formula & symmetry & theory & Poisson coefficient \\
\hline
rhombohedral La2FeN & #160 & ML-r2SCAN+rVV10 & 0.339 \\
monoclinic Ca2ZnRuO6 & #12 & ML-r2SCAN meta-GGA & 0.362 \\
tetragonal Sc2YSn2 & #127 & ML-r2SCAN meta-GGA & 0.248 \\
triclinic C3H4N3OLiS3 & #2 & ML-r2SCAN+rVV10 & 0.298 \\
tetragonal TaW2Au & #123 & ML-r2SCAN meta-GGA & 0.318 \\
tetragonal BaB2C2 & #140 & ML-r2SCAN meta-GGA & 0.223 \\
CuV(SO4)2 & P21/m & ML-r2SCAN meta-GGA & 0.242 \\
orthorhombic FeN6Si2 & #53 & ML-r2SCAN meta-GGA & 0.259 \\